Ba3Ca2Si2N6 [C2/c], Li on Ca's site | ML-HSE06 (remark: further charges may be stable) | acceptor ionization energy (0/−): 0.36 eV